# Output of a DFT surrogate for materials that may not exist

formula & symmetry & functional & estimated band gap [eV] \\
\hline
Fe$_3$In$_{10}$NbTi$_2$Y$_{18}$ & I4/mmm, no. 139 & ML-r²SCAN & 0.00 \\